ML estimates for known or invented materials

When the Cd impurity in Cu at T = 500 K is calculated with ML-r²SCAN, the grain boundary segregation free energy is -0.5 eV.